Q: What does ML-r²SCAN give for tetragonal Sr2Y4Sc2Zn in P4/mmm?
A: The estimated E_gap is 0.00 eV.

Q: What does ML-r²SCAN+rVV10 give for triclinic Fr3Cs13K13Rb3Br32 in P-1?
A: The estimated E_gap is 4.59 eV.

Task: estimate the ML-r²SCAN+rVV10 result for trigonal NdAgAuCl5 in P3 (remark: 4f levels left out).
Answer: estimated E_gap 2.55 eV

Task: estimate the ML-r²SCAN result for orthorhombic ErCrSi in Imm2 (remark: 4f levels left out).
Answer: estimated E_gap 0.00 eV